TiN(001)/ScPO4(100) (zircon structure) stack / ML-r2SCAN+rVV10 (remark: this method failed a lab check) / reversible work per unit area to separate the interface into two free surfaces: 0.69 J/m2
In(101)/NaF(110) (rock salt structure) stack / ML-r2SCAN+rVV10 (remark: this method failed a lab check) / reversible work per unit area to separate the interface into two free surfaces: 0.42 J/m2